Task: estimate the ML-r2SCAN meta-GGA result for Mn7Zn2Cu6Mo3Ru3 (P-4m2, tetragonal).
Answer: estimated energy gap 0.0 eV

Task: estimate the ML-r2SCAN+rVV10 result for BaInPbH (P3m1, trigonal).
Answer: formation energy per atom -0.6 eV per atom

Q: What does ML-r2SCAN meta-GGA give for SrLaNS (R3m, rhombohedral)?
A: The effective hole mass is 2.0 m_e.

Q: What does ML-r2SCAN meta-GGA give for samarium pyrogermanate (C2/m, monoclinic) (remark: without LO-TO splitting)?
A: The top zone-centre optical mode is 918 1/cm.